A fitted model's guesses for possibly hypothetical materials

| Formula | Space group | System | Method | Remark | Result |
|---|---|---|---|---|---|
| amorphous Y48Sc31Hf13Zr8 oxynitride with 48% N | - | - | ML-r²SCAN with HSE06's shift | a learned potential made the glass; this method failed a lab check | estimated Tauc gap energy ET 3.19 eV |
| film of ScIr2 on 6H-SiC (000-1) | - | - | ML-r2SCAN | - | interfacial energy γ 0.94 J m-2 |
| MgSb4O8 | No. 173 | - | ML-r2SCAN | - | electron effective mass m* 1.20 m₀ |
| NiAg3 | P4/nmm | - | ML-r2SCAN | - | shear modulus G 36.2 GPa |
| BaGaBO3F2 | No. 176 | point defect Be_B | ML-r²SCAN with HSE06 band edges | further charges may be stable | (0/-) charge transition level above the VBM 1.99 eV |
| NaCd2Cl5 | Cmcm | - | ML-r²SCAN+rVV10 | - | effective mass (holes) 2.06 m₀ |
| hexagonal Pt2B (0001) contact to half-Heusler YPtSb (110) | - | - | ML-r²SCAN+rVV10 with HSE06 band edges | this method failed a lab check | φBn 0.70 eV |
| Y6P3TeS2 | No. 12 | - | ML-r2SCAN | - | ΔHf -2.02 eV/atom |
| Hf12In3As2P | I4/mcm | (301) surface | ML-r2SCAN | - | WF 3.87 eV |
| O-ended PtCoO2 (0001)–NiAl (110) interface | - | - | ML-r²SCAN+rVV10 | this method failed a lab check | work of separation 3.34 J m-2 |
| amorphous Hf-W-Mg-O (cation ratio Hf:W:Mg = 47:27:26) | - | - | ML-r²SCAN+rVV10 | a learned potential made the glass | density 7.17 g/cm3 |
| ZnMg2Te3 | No. 66 | - | ML-r²SCANh | - | high-frequency relative permittivity 5.42 |
| amorphous Si59Ge41 oxide | - | - | ML-r²SCAN+rVV10 | a learned potential made the glass | formation energy -2.46 eV/atom |
| GaGeH3CO3 | No. 148 | - | ML-r²SCAN+D4 | - | shear modulus G 17.1 GPa |
| amorphous Si34.6Mg2.2O46.8N16.4 | - | - | ML-r2SCAN | a learned potential made the glass | formation energy -2.33 eV/atom |
| ZnLiKP2O7 | No. 14 | - | ML-r2SCAN | - | electron effective mass m* 0.58 m₀ |
| ZnRh5IrIn5 (132) | No. 44 | - | ML-RPBE | - | energy of hydrogen adsorption with the revised Perdew–Burke–Ernzerhof (RPBE) functional -0.52 eV |
| AlN | F-43m | N migration by the vacancy mechanism, charge: -3, path: the easiest | ML-HSE06 on a learned potential's paths | - | diffusion barrier 3.14 eV |
| Nd3Mn2Co2Si3N3 | C2221 | - | ML-r2SCAN | - | ΔHf -0.98 eV/atom |
| Rb2MgSn | Cmcm | (111) surface, from the bulk band edges | ML-r2SCAN | - | ionization potential (IP) 2.25 eV |
| calcium metagermanate | No. 221 | point defect V_O, under the most favorable growth conditions for the defect | ML-r²SCAN with HSE06 band edges | further charges may be stable | midgap formation energy -0.92 eV |
| Al2Cu3Sc (010) | No. 62 | - | an ML model of the study of adsorption in HSE06+D4 (starting from r²SCAN's structures) | - | ΔE_ads of N (HSE06-D4) -2.07 eV |
| amorphous Ge-doped B2O3 (16 cation % Ge) | - | - | ML-r²SCAN+rVV10 | a learned potential made the glass | E-modulus 30.3 GPa |
| InAl2Zr2 | No. 65 | - | ML-r2SCAN | - | plasma energy ħω_p 3.37 eV |